Estimates, from a fitted model

# ML-estimated band gap [eV]; ML-estimated temperature of fusion [K]; ML-estimated highest Raman-active frequency [cm⁻¹]
LiSb3(ClO2)2 3.5 829 690
Ag0.4875Li0.1625Bi0.45I2 1.7 673 200
Si(SeS3)2 [P2_1/c, monoclinic] 2.5 472 610
Te2.94As2Ir0.06O11 3.2 962 900
AgBSe2O6 3.9 786 1100
Ag6Si2Te7 1.0 889 360
CuHg3S2Cl4 1.9 694 400
KZrAgO3 3.4 1495 660
Hg1.812H2.618Br0.99I0.01 3.6 309 1500
Li3.84Au1.16TeO6 2.7 1103 710
TiP2O3Br0.75Cl7.25 2.8 397 1100
AgO2 1.2 875 730
Ga0.98Co0.02Sb 0.68 920 230
Sr3CrP3N3O9 2.9 1516 1300
BaAg1.9Cu0.1GeSe3S [P1, triclinic] 1.7 1121 360
TiS2.85O0.15 1.0 1254 630
Y0.98Fe0.8Co0.2O3 1.9 1907 670
LiCs2La0.1Y0.9Cl6 7.5 1011 290
Tl2SbAg2S7 1.7 746 390
Si0.1Ge0.9Se2 2.2 910 410
Gd2VCoO6 1.0 1906 670
Cu0.3Fe0.7ErOCl2 2.6 1225 590
TlAg3TiS4 1.8 993 420
Li5LuSe4O16 [I4_1/a, tetragonal] 5.0 939 920
Ti0.6Zr0.4S2 1.0 1421 360
KB3P2Se10 2.5 768 790
Cs2Mn3Ga1.98Ge0.02S10 2.3 1144 440
Cs2Pt0.94Pd0.06Cl6 [Fm-3m, cubic] 2.1 766 340
Ba6Ti3S9I4Br2 1.8 1311 460
Sr0.1Ba0.9NdSn2S6 1.4 1329 350
Ca2FeOsN6 1.0 1389 990
MgV0.3P0.7O2 2.4 1616 950